compound; symmetry; method; remark; predicted VBM–CBM gap [eV]
NbBiCa2O6; R-3; ML-HSE06; -; 3.34
TaNaRb2S4; P-1; ML-DD-r2SCANH with spin-orbit coupling; -; 4.74
NdK3Si2O7; P6_3/mcm; ML-G0W0 with spin-orbit coupling; 4f levels left out; 6.64
C20H16Br2CuN8Se2; P-1; ML-HSE06; -; 2.53
K6I5Br; C2/m; ML-DD-RSH-CAM with spin-orbit coupling; -; 6.45
Pt3S4; R-3m; ML-HSE06; -; 0.00
Mo3Se2Te2; P1; ML-HSE06; -; 0.00
GeB2O4; Ama2; ML-HSE06; -; 5.45
CsRbTeO4; P-3m1; ML-HSE06; -; 4.81
RbSr2Ag3Hg2F12; Imm2; ML-HSE06; -; 2.19
MnK2H6; C2; ML-HSE06; -; 4.27
TaPo2ReSe8; Amm2; ML-HSE06+D3; -; 0.15
BiU4ThPuCs2O16; Fm-3m; ML-HSE06; -; 1.61
InIrRhHf; P-3m1; ML-HSE06; -; 0.00
Ni2SrRb3F9; P-3m1; ML-HSE06; -; 6.59
ZnPbN2; I-42d; ML-GW (G0W0@r2SCAN); -; 0.16